Machine-learning estimates, not calculations

compound & space group & case & theory & remark & result \\
\hline
α-GaN & - & single Lu atom replacing Ga in the first coordination shell of interstitial F & surrogate HSE06 & - & neutral complex dissociation energy 0.68 eV \\
wurtzite ZnO & - & single Zn vacancy as a nearest neighbour of a single Co interstitial & ML-estimated HSE06 & shallow levels aren't counted & (+2/+1) level measured from the valence band maximum 0.08 eV \\
Si2N2O & Cmc21 & Nb_i in charge state +2, orthorhombic & estimated r2SCAN & - & migration barrier 0.9 eV \\
Al2O3 & C2/m & interstitial C atoms with charge +2, θ-phase & ML-r2SCAN & - & kinetic barrier to long-range diffusion 1.12 eV \\
InGaZnO4 & P2/m & As in place of one O atom paired with As on the Zn site, an ordered alloy & ML-predicted HSE06 & - & association energy for As_O(0) + As_Zn(+1) → As_O–As_Zn(+1) 1.24 eV \\
rutile SnO2 & - & niobium atom occupying a tin site paired with tellurium on the oxygen site & ML-estimated HSE06 & - & reaction energy gain for Nb_Sn(+1) + Te_O(+6) → Nb_Sn–Te_O(+7) -0.9 eV \\
zinc-blende GaP & - & In substituting for Ga paired with interstitial F at nearest-neighbour distance & ML-predicted HSE06 & - & stabilization energy of the pair in In_Ga(0) + F_i(+1) → In_Ga–F_i(+1) -0.03 eV \\
zinc-blende ZnSe & - & Nb on Zn moving with a neighbouring V_Zn in the +1 charge state & ML-predicted r2SCAN & - & rate-limiting migration barrier 1.73 eV \\
In0.5Ga0.5As, with In and Ga in alternate (001) planes (the real alloy is mostly random) & - & Si(i) in charge state 0 & estimated r2SCAN & - & rate-limiting migration barrier 0.54 eV \\
zinc-blende GaAs & - & Cr atom at an interstitial site beside a Sn_Ga substitution & ML-predicted HSE06 & - & association energy for Sn_Ga(+1) + Cr_i(+1) → Sn_Ga–Cr_i(+2) -0.3 eV \\
zinc-blende SiGe & F-43m & Mn_i interstitial beside Au in place of one Ge atom, an ordered alloy & surrogate HSE06 & - & association energy for Au_Ge(0) + Mn_i(+1) → Au_Ge–Mn_i(+1) 1.26 eV \\
silicon & - & nearest-neighbor pair of an extra, interstitial oxygen atom and manganese on the silicon site & ML-HSE06 & shallow levels aren't counted & ε(+1/0) above the valence band maximum 0.51 eV \\